Surrogate-model predictions

{"formula": "α-quartz SiO2", "case": "Cd on Si's site next to Hf on Si's site", "xc": "estimated HSE06", "remark": "shallow levels aren't counted", "(0/-1) level measured from the valence band maximum [eV]": 2.34}
{"formula": "4H-SiC", "case": "substitutional boron on the silicon sublattice paired with lithium at a silicon site", "xc": "surrogate HSE06", "remark": "shallow levels aren't counted", "thermodynamic -2/-3 level above the valence band [eV]": 1.79}
{"formula": "zinc-blende GaAs", "case": "nearest-neighbor pair of a F_i interstitial and Cl substituting for As", "xc": "ML-HSE06", "remark": "shallow levels aren't counted", "thermodynamic charge transition level (+1/-1) from the valence band [eV]": 1.28}
{"formula": "β-Ga2O3", "case": "first-neighbour pair formed by Be at a site normally held by Ga and one Te atom in place of a host O atom", "xc": "ML-predicted HSE06", "remark": "shallow levels aren't counted", "transition level above valence band (+1/-1) [eV]": 2.21}